At the ML-r2SCAN level, ZrB2Bi2 (P-6m2) shows an incompressibility of 41.9 GPa.

At the ML-r²SCAN+rVV10 level, K3AgSn3Se8 (P4/nbm) shows a me* of 0.46 m₀.

At the ML-r²SCAN+U level, CoGe₂F₆ (010) (#14) (from the bulk band edges) shows an ionisation energy of 7.09 eV.

At the ML-r2SCAN level, LiGeBO4 (Cc) shows a predicted energy gap of 5.26 eV.

According to ML-r²SCAN with HSE06's shift, hafnium aluminum lanthanum oxide glass (Hf₀.₅Al₀.₃₆La₀.₁₄O₁.₇₅) (remark: a learned potential made the glass; this method failed a lab check) has a predicted Tauc optical gap of 5.72 eV.

At the ML-r2SCAN level, a-SiO₂/(Ti,Po)Ox/a-HfO₂ (Ti:Po = 75:25 in the interlayer) (remark: a learned potential made the glass; this method failed a lab check; the HfO2 is largely crystalline) shows a ΔVT of -0.568 V.

According to ML-DD-RSH-CAM, SiGe8C7 (Pnnm) has a predicted energy gap of 1.59 eV.

At the ML-r²SCAN+rVV10 level, B32H37AgO5 (P1) shows an effective mass (holes) of 16.4 m₀.

According to ML-HSE06, CaNb₂O₃(AsO₄)₂ (#15) has an ion-clamped dielectric constant of 3.71.

According to ML-r2SCAN, YCeOs₂P₂O₂ (#99) has a predicted energy gap of 0.00 eV.

According to ML-HSE06 + SOC, GaAs/AlP0.3125Sb0.6875 on InAs(001) (remark: this method failed a lab check) has a conduction band step from GaAs to AlP₀.₃₁₂₅Sb₀.₆₈₇₅ of 0.75 eV.

At the ML-HSE06 level, C2GeO6 (P42/mnm) shows a predicted energy gap of 5.01 eV.